Surrogate-model predictions

α-tin(II) oxide (space group P4/nmm), (Si_{Sn} + Cl_{i}) complex by ML-estimated HSE06 hybrid DFT (remark: shallow levels aren't counted) → E_c − ε(+/-) 0.04 eV